Machine-learning estimates, not calculations

Crystal & Theory & Remark & Interfacial work of separation [J/m^2] \\
\hline
Fm-3m VH$_2$(111)/P-3c1 Mg$_4$Nb$_2$O$_9$(0001) interface & surrogate r²SCAN+rVV10 & this method failed a lab check: work of separation & 1.65 \\
C2/m Ca$_3$V$_2$O$_8$(201)/R-3c Ga$_2$O$_3$(01-12) interface & surrogate r²SCAN+rVV10 & - & 1.19 \\
Zr(0001)/SnO$_2$(100) interface & surrogate r²SCAN+rVV10 & this method failed a lab check: a work of adhesion's change between two substrates & 5.53 \\
P6$_3$/mmc Ho(10-10)/P-6m2 NbN(10-10) interface & surrogate r²SCAN+rVV10 & - & 3.47 \\
Be(0001)/NbB(010) interface & surrogate r²SCAN+rVV10 & this method has passed no lab check, and failed one on pairs that react & 4 \\
Pmmn RuB2(001) on I4/mmm VNi3(101) & surrogate r²SCAN+rVV10 & - & 4.96 \\
I4/mcm W2B(001) on Pm-3m Pd3Sn(110) & surrogate r²SCAN+rVV10 & - & 4.39 \\
Cmc2$_1$ Cs$_2$Se$_3$(110)/Fm-3m Li$_2$Te(111) interface & surrogate r²SCAN+rVV10 & - & 0.27 \\